Properties predicted by machine learning.

Calculations on AsBaFMg (P4/nmm) with ML-r²SCAN yield a stiffness matrix element C44 of 29.5 GPa.
Calculations on neutral V_Cu in CuSe3Si2 (Cc) with ML-r²SCAN yield a vacancy-induced change in total magnetic moment of 0.003 μB.
Calculations on Li2Co4CuSiO9 (I4/mmm) with ML-r²SCAN yield a F_vib(50 K) of 74.2 meV per atom.
Calculations on BiIr2O5 (P2_1/c) with ML-r²SCAN+rVV10 yield a min(E_non-FM) − EFM of -3 meV per magnetic atom.